Ga4Zr10V5Si (I4/m), (110) facet
functional: ML-r2SCAN
surface energy: 1.85 J/m2

CdZn3Be3Sc9 (P4/mmm), (001) facet
functional: ML-r2SCAN
surface energy: 1.30 J/m2

V4ZnW2Zr3 (P6_3/mmc), (0001) facet
functional: ML-r2SCAN
surface energy: 2.36 J/m2

RuMnP (Pnma), (112) facet
functional: ML-r2SCAN
surface energy: 1.67 J/m2

Mn2Sr (P-3m1), (0001) facet
functional: ML-r2SCAN
surface energy: 0.45 J/m2

CdOsLiO4 (Cmcm), (111) facet
functional: ML-LDA
surface energy: 1.13 J/m2

GaPd3 (P4/mmm), (103) facet
functional: ML-LDA
surface energy: 1.78 J/m2

Si3N4 (I-43d), (110) facet
functional: ML-r²SCAN+D4
surface energy: 2.97 J/m2

Zn3Ti (Pm-3m), (221) facet
functional: ML-PBEsol
surface energy: 1.74 J/m2

Se (Pnnm), (111) facet
functional: ML-r²SCAN+rVV10
surface energy: 0.19 J/m2

Al3IrMo (I4_1/amd), (111) facet
functional: ML-r2SCAN
surface energy: 2.06 J/m2

GaZn3La (P1), (010) facet
functional: ML-r2SCAN
surface energy: 1.14 J/m2